Machine-learning estimates for real and hypothetical materials (not calculations):

| crystal | space group | theory | remark | result |
|---|---|---|---|---|
| MgHoAsO | No. 166 | ML-HSE | 4f levels left out | predicted band gap 1.8 eV |
| ordered RaHf₀.₁₂₅Ti₀.₈₇₅O₃ | No. 107 | ML-HSE | - | predicted band gap 3.5 eV |
| interface of In₀.₁₂₅Al₀.₆₈₇₅Ga₀.₁₈₇₅N with InGaN (In content 6.25%) (substrate: GaN(101̄0)) | - | ML-HSE06 with spin–orbit coupling | this method failed a lab check | hole barrier from the first layer into the second -0.4 eV |
| monolayer MoTe₂ contacted by Ta (111) | - | ML-r2SCAN+rVV10 with HSE06 band edges | this method failed a lab check | electron barrier 0.6 eV |